La2Ir4SnRh3 [P-4m2] was studied in ML-DFT (r2SCAN), where its Drude plasma frequency equals 3.1 eV.
CaPtZn3 [Cmcm] was studied in ML-DFT (r2SCAN), where its formation energy per atom equals -0.5 eV/atom.
the interface between crystalline TaZrN2 and HfO2 was studied in ML-DFT (r2SCAN) (remark: a learned potential made the glass), where its unrelaxed W_sep equals 1.2 J m⁻².
Within ML-r2SCAN+rVV10, melt-quenched amorphous Ga8Se78S14 (remark: a learned potential made the glass) is found to have a density of 4.0 g cm⁻³.